the Ru2Mg (111) surface [Fd-3m] was studied in ML-DFT (r2SCAN), where its ΔE_H2O* (r2SCAN) equals -0.87 eV.

the SnAs3 (0001) surface [R-3m] was studied in ML-DFT (r2SCAN), where its H adsorption energy (r2SCAN) equals 0.18 eV.

Within ML-RPBE, the MgCo2Ge (111) surface [Fm-3m] is found to have a RPBE adsorption energy of H of -0.71 eV.

The (100) surface of AgCl [Pm-3m] was studied in an ML model of the study of adsorption in HSE06+D4 (starting from r2SCAN+rVV10's structures), where its ΔE_ads of H (HSE06-D4) equals 1.11 eV.